a-Si0.55Al0.28Ta0.11Ti0.06O1.039N0.584; an ML model of a learned potential; dens.: 3.48 g/cm³
amorphous 93SiO2·7MgO; an ML model of a learned potential; dens.: 2.21 g/cm³
amorphous As46Al32Sc17La5 oxynitride with 11% N; an ML model of a learned potential; dens.: 3.88 g/cm³
amorphous As32S13Te47Se8; an ML model of a learned potential; dens.: 4.92 g/cm³
amorphous 69.4SiO2·17.6Ta2O5·12.9TiO2; an ML model of a learned potential; dens.: 3.72 g/cm³
amorphous Si61Al20Sr19 oxide; an ML model of a learned potential; dens.: 2.78 g/cm³
a-Te60S40; an ML model of a learned potential; dens.: 4.81 g/cm³
a-Ge30As12S58; an ML model of a learned potential; dens.: 2.99 g/cm³
a-Si0.75Al0.18Sr0.07O1.12N0.48; an ML model of a learned potential; dens.: 2.76 g/cm³
a-Ge52Si5Te27Se16; an ML model of a learned potential; dens.: 4.91 g/cm³
amorphous 81SiO2·14.3Al2O3·4.8La2O3; an ML model of a learned potential; dens.: 2.65 g/cm³
a-Ge43Si15Te42; an ML model of a learned potential; dens.: 4.86 g/cm³
a-Si6As12Sb6S76; an ML model of a learned potential; dens.: 2.50 g/cm³
a-Si0.67Ta0.22Sc0.11O1.37N0.457; an ML model of a learned potential; dens.: 3.87 g/cm³
a-Y0.47Sc0.41Sr0.12O1.195N0.163; an ML model of a learned potential; dens.: 4.40 g/cm³
a-Ge6As59S35; an ML model of a learned potential; dens.: 3.61 g/cm³
amorphous Sb51P20Se29; an ML model of a learned potential; dens.: 5.40 g/cm³
amorphous Si63Mg37 oxynitride with 35% N; an ML model of a learned potential; dens.: 2.74 g/cm³
amorphous Mg46Y29Fe25 oxynitride with 29% N; an ML model of a learned potential; dens.: 4.06 g/cm³
amorphous La65Al30Se5 oxide; an ML model of a learned potential; dens.: 5.28 g/cm³
amorphous 51.3SiO2·41.7MgO·7La2O3; an ML model of a learned potential; dens.: 3.24 g/cm³
amorphous Ge27Ga4Se69; an ML model of a learned potential; dens.: 3.97 g/cm³
amorphous Si21Se79; an ML model of a learned potential; dens.: 3.43 g/cm³
a-Mg17Ge10Se73; an ML model of a learned potential; dens.: 3.92 g/cm³